Output of a DFT surrogate (not first-principles results)

ML-r²SCAN+U gives a neutral Co vacancy in CaCu3Co4O12 (Im-3) (Co-rich) a change in total magnetic moment of 0.70 Bohr magnetons.